ML estimates (not first-principles results)

## GaB3O6 (Cmc21)
ML-r2SCANh results
static k value: 7.1